# ML estimates for real and hypothetical materials (not simulated directly)

Calculations on tetragonal CaBi$_{2}$O$_{4}$ (#80) with ML-DFT (r2SCAN) yield an elastic constant (C44) of 18.9 GPa.

Calculations on Tm6InGe10Pd4 (C2/m) with ML-DFT (r2SCAN) yield an elastic constant (C44) of 51.0 GPa.

Calculations on orthorhombic Ti$_{2}$MnRh$_{3}$ (#65) with ML-DFT (r2SCAN) yield an elastic constant (C44) of 89.0 GPa.

Calculations on hexagonal Mg$_{3}$Sc$_{5}$Al$_{11}$ (#190) with ML-DFT (r2SCAN) yield an elastic constant (C44) of 48.8 GPa.

With ML-r2SCAN+U, we obtain for orthorhombic SmHfO$_{3}$ (#62) an elastic constant (C44) of 79.1 GPa.

With ML-r2SCAN+rVV10, we obtain for tetragonal KTlF$_{4}$ (#88) an elastic constant (C44) of 13.7 GPa.

With ML-DFT (r2SCAN), we obtain for Na2Gd5Pb3O5 (R3m) an elastic constant (C44) of 22.3 GPa.

With ML-DFT (r2SCAN), we obtain for orthorhombic SrCuRuO$_{4}$ (#67) an elastic constant (C44) of 41.2 GPa.

Calculations on cubic MgPt$_{4}$Zn (#216) with ML-DFT (r2SCAN) yield an elastic constant (C44) of 63.0 GPa.

Calculations on monoclinic RbGe$_{2}$VO$_{6}$ (#15) with ML-r2SCAN+U yield an elastic constant (C44) of 50.7 GPa.

Calculations on monoclinic Ba$_{6}$Be$_{2}$AlSn$_{2}$Sb$_{2}$Cl$_{20}$ (#4) with ML-r2SCAN+rVV10 yield an elastic constant (C44) of 9.5 GPa.

With ML-DFT (r2SCAN), we obtain for monoclinic CaY$_{2}$Fe$_{3}$Ag$_{11}$Ge$_{22}$ (#12) an elastic constant (C44) of 35.2 GPa.

With ML-DFT (r2SCAN), we obtain for orthorhombic Y$_{7}$Rh$_{2}$S$_{2}$ (#44) an elastic constant (C44) of 29.7 GPa.

Calculations on orthorhombic Sr$_{8}$TaNb$_{7}$O$_{24}$ (#26) with ML-DFT (r2SCAN) yield an elastic constant (C44) of 78.2 GPa.

With ML-DFT (r2SCAN), we obtain for orthorhombic Sc$_{3}$Pt$_{4}$As$_{4}$ (#71) an elastic constant (C44) of 28.1 GPa.

With ML-DFT (r2SCAN), we obtain for monoclinic Ca$_{3}$NiAg (#11) an elastic constant (C44) of 17.0 GPa.

With ML-DFT (r2SCAN), we obtain for Pt7Te3 (C2/m) an elastic constant (C44) of 29.8 GPa.

Calculations on CaIrSe (P63/mmc) with ML-DFT (r2SCAN) yield an elastic constant (C44) of 28.8 GPa.

Calculations on monoclinic Sc$_{2}$SnO$_{4}$ (#12) with ML-r2SCAN+rVV10 yield an elastic constant (C44) of 46.4 GPa.

Calculations on tetragonal Ti$_{2}$CuSb$_{3}$ (#115) with ML-DFT (r2SCAN) yield an elastic constant (C44) of 48.1 GPa.

With ML-DFT (r2SCAN), we obtain for hexagonal YScAl$_{2}$In$_{4}$Ge$_{4}$ (#194) an elastic constant (C44) of 26.1 GPa.

Calculations on CsLi(NH2)2 (P6222) with ML-DFT (r2SCAN) yield an elastic constant (C44) of 9.3 GPa.

Calculations on tetragonal Al$_{12}$Zn$_{8}$Si$_{3}$Ge (#115) with ML-DFT (r2SCAN) yield an elastic constant (C44) of 35.0 GPa.

Calculations on trigonal Pt$_{3}$Tl$_{2}$Ag (#164) with ML-DFT (r2SCAN) yield an elastic constant (C44) of 14.1 GPa.

With ML-DFT (r2SCAN), we obtain for triclinic CaCu$_{4}$Ni$_{7}$O$_{8}$F$_{8}$ (#2) an elastic constant (C44) of 55.3 GPa.

With ML-r2SCAN+rVV10, we obtain for orthorhombic Sc$_{2}$SeO$_{2}$ (#71) an elastic constant (C44) of 19.3 GPa.

Calculations on triclinic Sr$_{2}$Nb$_{2}$Cu (#1) with ML-DFT (r2SCAN) yield an elastic constant (C44) of 20.8 GPa.

With ML-DFT (r2SCAN), we obtain for tetragonal La$_{2}$Ir$_{4}$ZnAg$_{3}$ (#115) an elastic constant (C44) of 36.6 GPa.

With ML-DFT (r2SCAN), we obtain for orthorhombic TbMoB$_{4}$ (#55) an elastic constant (C44) of 206.9 GPa.

Calculations on trigonal TiW$_{3}$Hf$_{8}$ (#156) with ML-DFT (r2SCAN) yield an elastic constant (C44) of 62.8 GPa.

Calculations on Al2CuAgSb8Se16 (F-43m) with ML-DFT (r2SCAN) yield an elastic constant (C44) of 12.4 GPa.

With ML-DFT (r2SCAN), we obtain for monoclinic SrVF$_{7}$ (#11) an elastic constant (C44) of 26.7 GPa.